Sn in I41/amd, dilute Bi solute by ML-r²SCAN → dissolution energy from the elemental solute 0.23 eV